{"formula": "FeIr electrode on SiO₂", "xc": "ML-r2SCAN", "remark": "a learned potential made the glass", "unrelaxed work of separation [J/m²]": 0.89}
{"formula": "largely disordered LaRh on amorphous ZrO2 with 7 O/nm² between them", "xc": "ML-r2SCAN", "remark": "a learned potential made the glass", "unrelaxed work of separation [J/m²]": 3.74}